Estimates, from a fitted model

For each compound: ML-estimated band gap energy [eV]; ML-estimated rigidity modulus [GPa]; ML-estimated heat of formation [eV per atom]; ML-estimated indentation hardness [GPa]
Bi2PbSe3.2S0.8 = 0.38 22.1 -0.38 0.73
AgRbS4Tb2 = 2.2 27.7 -1.8 2.29
Cs3Bi1.3Sb0.7Br9 = 2.4 7.3 -1.3 0.58
Ca3Si0.57Sn0.43O = 0.73 46.9 -1.7 5.1
Na1.8Cu0.2MnGe2Se6 = 1.9 11.1 -0.68 1.54
Zn0.91Hg0.09Se = 2.0 26.8 -0.79 1.40
Sn2Sb2O2Se2.82S0.18 = 1.1 20.5 -0.80 1.52
In2FeSe0.8S3.2 = 1.3 20.5 -0.69 2.70
CrNi0.96Hg0.04O4 = 1.6 46.6 -1.6 6.1
MnP2O5.4Pt0.6 = 3.8 34.8 -2.2 5.4
Nb0.18Hf0.82S2 = 1.0 26.7 -1.6 2.74
Al2Zn3CdGa6Se16 = 2.7 24.8 -0.8 3.04
MgS0.2Se0.8O4 = 5.7 42.0 -1.8 4.59
S0.99O0.01 = 2.8 5.8 -0.02 0.54
Cu6PSe5Br = 1.7 21.9 -0.27 1.95
Rb2ZnGe3S8 (P2_1/c, #14) = 3.2 12.5 -0.9 1.93
Sb0.05Ru0.95S1.9 = 1.4 123 -0.68 17.3
H0.2Na0.8AsSe2 = 1.8 10.1 -0.48 0.77
Sr2Pd(PO4)2 = 2.6 30.1 -2.7 6.0
K0.2Rb0.8Cl (Fm-3m, #225) = 8.1 8.1 -2.2 0.133
Rb2AgSb(TeBr2)2 = 1.8 8.4 -0.9 0.83
Zn3In2Te6 = 1.6 17.9 -0.50 1.61
I6K2O18Si = 4.0 17.1 -0.8 2.78
CsTi2F7 = 5.3 27.4 -3.6 3.72
Ca10Ge15.9Si0.1B6O51 = 5.5 47.0 -2.5 7.4
La2.1Ca0.9Se4 = 2.0 30.5 -2.3 2.57
CsAsSn = 0.63 13.4 -0.47 2.01
SrScCuSe0.1Te2.9 (Cmcm, #63) = 1.0 22.1 -1.3 1.96
Cs0.75Tl0.25Cu4S3 = 1.3 17.9 -0.46 1.21
Ba2LiGaO4 = 4.9 40.2 -2.7 5.1
In8S5.51Te9.49 = 1.2 14.3 -0.42 1.17
BaGeP2 = 1.5 24.6 -0.72 5.2